ML-r2SCAN gives hexagonal Al15Zr in P-6m2 an intensity reflection coefficient at 450 nm of 80.9 %.